Machine-learning estimates, not calculations

When orthorhombic SrCO$_{3}$(001) covered by cubic LaNi$_{2}$(111) is calculated with ML-estimated r2SCAN+rVV10 (remark: this method failed a lab check: work of separation), the work of separation is 0.98 J/m².